{"formula": "1L WSe2 supported on RuO2(110)", "xc": "ML-r2SCAN+rVV10", "work of separation without relaxation [J m⁻²]": 0.42}
{"formula": "two-layer CuF(OH)", "xc": "ML-r2SCAN+rVV10", "remark": "this method failed a lab check", "work of adhesion (Wad) [J m⁻²]": 0.862}
{"formula": "amorphous B44N30H18C8 at 1.580 g/cm³", "xc": "ML-r2SCAN+rVV10", "remark": "a learned potential made the glass", "modulus of elasticity in tension [GPa]": 89}
{"formula": "CaCdHfS4", "sg": "P4122", "case": "temperature: 300", "xc": "ML-r2SCAN+rVV10", "Tr(κL)/3 of the isotopically pure material at 300 K (BTE, r2SCAN functional) [W/mK]": 3.19}